Machine-learning estimates, not calculations

[estimated r²SCAN+rVV10] MnIr(110)/ZrRu(100) stack: work of separation = 4.65 J/m²